According to ML-r²SCAN+U and HSE06, CoPtGa2O6 [I212121, orthorhombic] has a high-frequency dielectric constant ε∞ of 4.80.
According to ML-HSE06, Sr3Ta4O12F2 [R-3m, rhombohedral] has a high-frequency dielectric constant ε∞ of 3.87.
According to ML-r²SCAN, MnTaF6 [R-3] has a high-frequency dielectric constant ε∞ of 2.34.
According to ML-PBEsol+U, Gd5Re2O12 [C2/m, monoclinic] has a high-frequency dielectric constant ε∞ of 5.91.
According to ML-r²SCAN, Cs3Li2ScF8 [P-3m1, trigonal] has an optical dielectric constant calculated with r2SCAN of 2.21.
At the ML-r²SCAN level, Ta4Ti4Hg2O19 [P3121, trigonal] shows an optical dielectric constant calculated with r2SCAN of 5.66.
At the ML-HSE06, on the structure from r²SCAN level, GdLuSc2O6 [Fm-3m, cubic] shows a HSE06 electronic dielectric constant of 4.09.
At the ML-r²SCAN and r²SCAN+rVV10 level, AlAsS4 [P-42c, tetragonal] shows a high-frequency dielectric constant ε∞ of 4.44.
At the ML-HSE06 level, SrScAlNiO5 [P-1] shows a high-frequency dielectric constant ε∞ of 3.54.
At the ML-HSE06 level, La6Al2SiS14 [P3, trigonal] shows a high-frequency dielectric constant ε∞ of 5.91.
At the ML-r²SCAN level, SbON [P21, monoclinic] shows an optical dielectric constant calculated with r2SCAN of 4.86.
At the ML-r²SCAN level, KInSiS4 [Cmcm, orthorhombic] shows an optical dielectric constant calculated with r2SCAN of 4.31.
At the ML-r²SCAN and r²SCAN+rVV10 level, Ba6Bi2SbP [P21/c, monoclinic] shows a high-frequency dielectric constant ε∞ of 8.4.
According to ML-r²SCAN, LaNaP4O12 [P21/c, monoclinic] has a high-frequency dielectric constant ε∞ of 2.57.
At the ML-HSE06 level, LiLuSn [F-43m, cubic] shows a high-frequency dielectric constant ε∞ of 14.2.
According to ML-r²SCAN, K2Li6Si3AgO12 [P-1] has a high-frequency dielectric constant ε∞ of 3.24.